{"compound": "Ca1 O8 V2 Zr1", "space_group": "I-4m2", "system": "Na_Ca", "method": "ML-r2SCAN with HSE06 band edges", "remark": "further charges may be stable", "transition level above valence band (0/-1) [eV]": 0.82}
{"compound": "Se5 Th2", "space_group": "Pbcn", "system": "F_Se", "method": "ML-DD-RSH-CAM", "remark": "further charges may be stable", "transition level above valence band (0/-1) [eV]": 0.67}